Estimates, from a fitted model

Each compound, then its ML-estimated volume per atom [Å³ per atom]
Na3Ba3GaAs4 = 29.3
Tl2Zr4O9 = 15.03
Mg41Rh8 = 20.1
MnFe0.31Co1.69O4 = 10.07
Tb4YbZnB5O16 = 11.17
KNaCrO4 = 15.69
NaP2H8Ge2AsO6 = 12.19
InCuPd2 = 15.07
VSiAs2O9 [P4/ncc, No. 130] = 12.47
In6Pb8SF32 = 14.97
BaO4Tm2 = 15.23
Ba6CaZrB6O18 = 14.19
LaGa = 27.9
NiHfH24C6Se12N6 = 14.02
RbH4C4BrF2O3 = 13.32
CoBi2O4 = 15.21